Machine-learning estimates, not calculations

rock-salt MgO(100)/orthorhombic Y3TaO7(010) was studied in ML-r2SCAN+rVV10, where its separation work equals 0.49 J m-2.
Td-WTe2(001)/zircon-type YVO4(100) was studied in ML-r2SCAN+rVV10 (remark: this method failed a lab check: work of separation), where its separation work equals 0.34 J m-2.
Within ML-r2SCAN+rVV10, hexagonal TaB2(10-12)/C15 ZrW2(110) is found to have a separation work of 4.55 J m-2.
cubic Fe(111)/monoclinic BiSe2(10-1) was studied in ML-r2SCAN+rVV10 (remark: this method failed a lab check: work of separation), where its separation work equals 2.61 J m-2.
Pm-3m YPt3(111) on Pnma SnS(100) was studied in ML-r2SCAN+rVV10 (remark: this method failed a lab check: work of separation), where its separation work equals 1.7 J m-2.
hexagonal NbN(10-11)/monoclinic HfSe3(10-1) was studied in ML-r2SCAN+rVV10 (remark: this method failed a lab check: work of separation), where its separation work equals 2.92 J m-2.
P4/mmm PdHg(110) on Pm-3m YB6(111) was studied in ML-r2SCAN+rVV10, where its separation work equals 1.62 J m-2.
pyrite-type PdSb2(111)/trigonal Ta2C(0001) was studied in ML-r2SCAN+rVV10, where its separation work equals 3.27 J m-2.